Machine-learning estimates, not calculations

Within estimated r2SCAN+rVV10, Pnma ZrGe(110) on Cmc21 SrBi2Ta2O9(100) (remark: this method failed a lab check: work of separation) is found to have an ideal work of separation (W_sep) of 2.25 J/m². a ZrB₂ (10-11)/ZrRu (100) junction was studied in estimated r2SCAN+rVV10, where its ideal work of separation (W_sep) equals 4.43 J/m². a TiAl (110)/NbSi₂ (0001) junction was studied in estimated r2SCAN+rVV10, where its ideal work of separation (W_sep) equals 3.58 J/m². Within estimated r2SCAN+rVV10, a NbP (001)/SiC (110) (F-43m) junction (remark: this method failed a lab check: work of separation) is found to have an ideal work of separation (W_sep) of 3.85 J/m². a LiPd (10-10)/LaCuO₃ (11-20) junction was studied in estimated r2SCAN+rVV10, where its ideal work of separation (W_sep) equals 2.43 J/m². a Fe₃C (010)/YPO₄ (110) junction was studied in estimated r2SCAN+rVV10 (remark: this method failed a lab check: work of separation), where its ideal work of separation (W_sep) equals 0.91 J/m². a MgCN₂ (01-12)/TaON (100) junction was studied in estimated r2SCAN+rVV10, where its ideal work of separation (W_sep) equals 0.93 J/m². Within estimated r2SCAN+rVV10, a ZnTe (110)/K₃Bi (0001) junction is found to have an ideal work of separation (W_sep) of 0.3 J/m².